Learned estimates of DFT results for possibly hypothetical materials (not simulated directly)

ML-r²SCAN run on Y12In2Cu6SnAu in Immm finished: ρλ along the most favorable axis = 25.5 ×10⁻¹⁶ Ω m²
ML-r²SCAN run on ordered Al0.5In0.5Ag5 in P4/m finished: ρλ along the most favorable axis = 10.5 ×10⁻¹⁶ Ω m²
ML-r²SCAN run on Cu4Al3Sn in Pmm2 finished: ρλ along the most favorable axis = 9.9 ×10⁻¹⁶ Ω m²
ML-r²SCAN run on Sr2Ag3PtSn4 in P-4m2 finished: ρλ along the most favorable axis = 11.8 ×10⁻¹⁶ Ω m²